Surrogate-model predictions for known or invented materials (not first-principles results).

Calculations on K2LuAlO4 (P-3m1, No. 164) with ML-r2SCAN meta-GGA yield an estimated lowest direct bandgap of 3.99 eV.
Calculations on BaMgAl4CSe6 (F-43m, No. 216) with ML-r2SCAN meta-GGA yield an estimated lowest direct bandgap of 2.09 eV.
With ML-r2SCAN meta-GGA, we obtain for Ba3IrU2O9 (C2/m, No. 12) an estimated lowest direct bandgap of 0.69 eV.
With ML-r2SCAN meta-GGA, we obtain for Ca4H7 (Pm, No. 6) an estimated lowest direct bandgap of 1.05 eV.